None of the values below was calculated or measured; each is a machine-learned estimate of what the named method would yield. Some random noise has been added.

Next is P substituting for Ge at the interface of TiCu2Al on Ge(111) (remark: an idealized interface), where ML-r2SCAN puts the segregation energy at -1.53 eV.
ML-HSE06 predicts the pair binding energy (energy of the isolated neutral defects minus that of the neutral pair) for the nearest-neighbour pair of one Na atom in an interstitial position and Zr on the Mo sublattice in MoS2 (P63/mmc) to be 1.3 eV.
If you need the dopant segregation energy for a substitutional Mg atom in the interfacial region of Ta/Si(001) (remark: an idealized interface), ML-r2SCAN gives -3.1 eV.
Evaluating the interstitial detachment energy (cost of moving the added interstitial far from the cluster, all species neutral) for Pd at an interstitial site attached to a single S4V defect in Si with ML-HSE06 gives 0.7 eV.
Method: ML-r2SCAN; property: best-site segregation energy (interface minus semiconductor interior); structure: the Y3Si5/SiGe(001) interface with the Cu_i defect (remark: an idealized interface); value: -1.7 eV.
For the nearest-neighbour configuration of an extra Al atom between lattice sites and Ba substituting for Sr in tetragonal SrTiO3 (remark: all defects neutral), ML-HSE06 gives the pairwise binding energy as 0.7 eV.
Note on Ag at a site normally held by Ga and a vacancy left by a missing N atom side by side in wurtzite GaN: association energy (energy released on pairing, with all species neutral) with ML-HSE06 is 4.9 eV.
If ML-r2SCAN is used for the La/Si(110) heterointerface hosting the Cl interstitial (remark: an idealized interface), the resulting interface segregation energy is -5.0 eV.
For an interface holding 1.2e15 atoms/cm² of H between Ag(111) and SnO2(100) (rutile structure) (remark: this method failed a lab check: a work of adhesion's change between two substrates), the ML-r2SCAN+rVV10 relaxed work of separation (impurity left on the energetically preferred surface) is 0.4 J/m2.
For a layer of Ce(001) on a substrate of Zr-ended ZrB2(0001) (aluminium diboride structure) with N at 1.30 monolayer coverage sandwiched between them (remark: this method has passed no lab check, and failed one on pairs that react), the work of separation expected from ML-r2SCAN+rVV10 is 4.4 J/m2.
At the ML-HSE06 level, the binding energy (energy released when two neutral defects form a neutral pair) for the 1NN complex of N on the Se sublattice with a single Mo interstitial in bulk 2H-WSe2 is about 3.1 eV.
Our ML-r2SCAN estimate of the film-substrate work of separation (including relaxation, with the impurity remaining on the surface where it is more stable) for the Ca(111)/Al-ended Ti2AlC(0001) (211 MAX structure) stack with 3.1e14 H atoms per square centimetre between the layers (remark: not checked against measurements) is 1.5 J/m2.
The entry for Gd3Si5 (AlB2 type with ordered vacancies) on Ge(001) with one Fe atom in an interstitial position at the interface (remark: an idealized interface) records the ML-r2SCAN segregation energy (final minus initial energy as the dopant leaves the semiconductor interior for the best interface site) as -3.31 eV.
